Approximate values from a learned model for materials that may not exist.

According to ML-r2SCAN+U and HSE06, rhombohedral BaNi(SeO₄)₂ (No. 148) has a linear birefringence of 0.052. At the ML-DFT (r2SCAN) level, hexagonal Ba₂Sr₅Hf₆SiSn₂ (No. 189) shows a ρλ along the worst axis of 177 ×10⁻¹⁶ Ω m². According to ML-r2SCAN+U, rhombohedral SrMnF₆ (No. 166) has an energy of the lowest non-ferromagnetic order relative to the ferromagnetic state of 1 meV per magnetic atom. According to ML-r2SCAN+U, CoMnSnO4 (Imma) has a stiffness coefficient c33 of 217 GPa.